Learned estimates of DFT results for known or invented materials:

ML-r2SCAN+rVV10 with HSE06 band edges predicts that Al on Mg's site in MgCdZn2Te4 (I-42m) (remark: further charges may be stable) has a transition level above valence band (+1/0) of 2.24 eV.